{"formula": "Pr3InNi6Bi2As6", "sg": "I4/mmm", "xc": "ML-r2SCAN", "remark": "4f levels left out", "estimated Eg [eV]": 0.00}
{"formula": "VCoSi contact on CdTe(001)", "xc": "ML-r2SCAN with HSE06 band edges", "remark": "this method failed a lab check", "barrier height ΦBn [eV]": 0.48}
{"formula": "AgBBaInP3", "sg": "P-1", "case": "at 300 kelvin", "xc": "ML-r2SCAN+rVV10", "κL (isotopically pure) [W m-1 K-1]": 1.17}
{"formula": "amorphous Se0.72S0.28", "xc": "ML-r2SCAN+rVV10", "remark": "a learned potential made the glass", "formation energy per atom [eV per atom]": 0.10}
{"formula": "ZrO2 with a Sr3Al metal gate", "xc": "ML-r2SCAN", "remark": "a learned potential made the glass; this method failed a lab check", "eWF [eV]": 3.53}
{"formula": "Pb(111) (Fm-3m) contact to FeS2(100) (Pa-3)", "xc": "ML-r2SCAN+rVV10 with HSE06 band edges", "remark": "this method failed a lab check", "barrier height ΦBn [eV]": 0.45}
{"formula": "CsMgO5TaTl2", "sg": "Imm2", "case": "Ta and Tl on each other's sites, charge: 0", "xc": "ML-r2SCAN", "E_f (close antisite pair) [eV]": 4.25}
{"formula": "As2Ba2O8Sr", "sg": "R-3m", "case": "(01-15) surface plane", "xc": "ML-r2SCAN", "E_vac − E_VBM [eV]": 6.49}
{"formula": "ZnS/In0.0625Al0.9375P on ZnSe(001)", "xc": "ML-HSE06 with spin–orbit coupling", "remark": "this method failed a lab check", "valence band step from In0.0625Al0.9375P to ZnS [eV]": -0.58}
{"formula": "Zn0.1875Cd0.8125Se/In0.4375Al0.5625As on In0.375Ga0.625As(110)", "xc": "ML-HSE06 with spin–orbit coupling", "remark": "this method failed a lab check", "conduction band step from Zn0.1875Cd0.8125Se to In0.4375Al0.5625As [eV]": 0.67}
{"formula": "CrO4Zn", "sg": "I-4", "xc": "ML-PBEsol", "bulk elastic modulus [GPa]": 10.2}
{"formula": "Cl2H2Zn", "sg": "P42/mmc", "xc": "ML-r2SCAN+rVV10", "conduction-band effective mass [m0]": 0.61}
{"formula": "amorphous Ge0.4Si0.18Te0.35Se0.07", "xc": "ML-r2SCAN+rVV10", "remark": "a learned potential made the glass", "formation energy per atom [eV per atom]": 0.06}
{"formula": "Yb2ScAsO6", "sg": "P21/c", "case": "neutral O vacancy, O-rich", "xc": "ML-r2SCAN", "formation energy E_f [eV]": 4.10}
{"formula": "Fe0.56Zr0.27B0.17 glass", "xc": "ML-r2SCAN", "remark": "a learned potential made the glass; the modulus is about 15% above a fully relaxed glass's", "Young's modulus (Y) [GPa]": 124}
{"formula": "amorphous Ga0.38Si0.08Te0.13Se0.19S0.22", "xc": "ML-r2SCAN+D3", "remark": "a learned potential made the glass", "formation energy per atom [eV per atom]": -0.52}